Compound & Method & Remark & Work of separation [J/m²] \\
\hline
Pd(111) with a Ta2C(0001) overlayer & ML-r²SCAN+rVV10 & this method failed a lab check & 5.70 \\
CaZn2P2(0001) with a cubic GeTe(100) overlayer, fit 2 & ML-r²SCAN+rVV10 & this method failed a lab check & 0.60 \\
Ru5Si3(010) with an YbPd(111) overlayer, fit 2 & ML-r²SCAN+rVV10 & this method failed a lab check & 3.35 \\
WS2(0001) with a SrPd5(0001) overlayer & ML-r²SCAN+rVV10 & this method failed a lab check & 1.33 \\